compound & symmetry & system & method & remark & result \\
\hline
SiMgON glass (24.7 at.% Si, 17.9 at.% Mg, 37.9 at.% O and 19.5 at.% N) & - & - & ML-DFT-r2SCAN & a learned potential made the glass & formation energy per atom (ΔE$_f$) -2.2 eV atom⁻¹ \\
MgHf$_2$O$_5$ & Cmcm & $\mathrm{Vac_{O}}$ defect & ML-DFT-HSE06 & further charges may be stable & transition level ε(+/0) measured from the VBM 4.4 eV \\
Ge-S-Se-Te glass (22 at.% S, 21 at.% Se and 8 at.% Te, balance Ge) & - & - & ML-r²SCAN+rVV10 & a learned potential made the glass & mass density ρ$_m$ 4.4 g/cm3 \\
Ti$_4$AlZn$_2$CoNi & C2 & - & ML-DFT-r2SCAN & - & unscreened plasma frequency 1.6 eV \\
Y$_3$Cu$_3$SbTeO$_{12}$ & Cc & - & ML-DFT-HSE06 & - & predicted band gap 2.4 eV \\
Ta4InC3 & Pmmn & - & ML-DFT-r2SCAN & - & formation energy -0.5 eV atom⁻¹ \\
OsNbO$_4$ & I4$_1$/a & - & ML-DFT-r2SCAN & - & formation energy -1.9 eV atom⁻¹ \\
(31$\bar{4}$)-oriented Ti$_4$Nb$_2$Ge$_3$C$_3$ surface & C2/c & - & an ML model of the study of adsorption in HSE06 (starting from r²SCAN's structures) & - & E$_{ad}$ of H using HSE06 -0.3 eV \\
AgAlO8W2 & C2/c, No. 15 & - & ML-DFT-HSE06 & - & predicted band gap 4.0 eV \\
cubic Si(110) with a cubic Na$_2$S(111) overlayer & - & - & ML-r²SCAN+rVV10 with HSE06 band edges & - & hole barrier from Na$_2$S into Si -0.9 eV \\
Ag$_2$SrPaCl$_8$ & Cmmm & - & ML-DFT-HSE06 & - & predicted band gap 2.9 eV \\
Ag$_2$HgGeTeO$_3$ & Cm & - & ML-DFT-r2SCAN & - & bulk modulus 56 GPa \\
CuCoS$_2$ & P2$_1$/m & - & ML-DFT-r2SCAN & - & predicted band gap 0.5 eV \\
Ba$_4$LuSbO$_8$ & Cmmm & - & ML-DFT-r2SCAN & - & static ε$_r$ 19 \\
Fe$_7$Sc(PO$_4$)$_8$ & P1 & - & ML-DFT-HSE06 & - & high-frequency dielectric constant ε$_∞$ 2.5 \\
PtTi4O10 & I41/a & - & ML-DFT-r2SCAN & - & high-frequency dielectric constant ε$_∞$ 7.0 \\
IrSn2 on Si(001), with segregated W & - & - & ML-r²SCAN with HSE06 band edges & this method failed a lab check & electron injection barrier 0.6 eV \\
(11$\bar{2}$1)-oriented SrEr$_5$CdGa$_3$Sn surface & P$\bar{6}$2m & - & ML-DFT-r2SCAN & - & specific surface energy 1.1 J/m^2 \\
(100)-oriented K$_2$PdSi$_5$S$_{12}$ surface & P4/n & - & ML-r²SCAN+rVV10 & - & specific surface energy 0.2 J/m^2 \\
amorphous Si64Al28Ta8 oxide & - & - & ML-DFT-HSE06 & a learned potential made the glass & predicted band gap E$_g$ including band-tail states 5.4 eV \\
Zr$_2$Ni/AlGaAs$_2$(001) Schottky junction & - & - & ML-r²SCAN with HSE06 band edges & this method failed a lab check & electron injection barrier 0.8 eV \\
amorphous Ti56Bi39Co5 oxide & - & - & ML-r²SCAN+rVV10 & a learned potential made the glass & mass density ρ$_m$ 6.3 g/cm3 \\
ordered KSi$_{0.25}$Ge$_{0.75}$I$_3$ & C2/m & - & ML-r²SCAN+rVV10 & without LO-TO splitting & maximum zone-center phonon frequency (no LO-TO splitting) 230 1/cm \\
Ba$_{14}$Sr$_2$Lu$_2$Sb$_{14}$S$_5$O$_{35}$ & Pc & - & ML-DFT-r2SCAN & - & modulus of elasticity in shear 27 GPa \\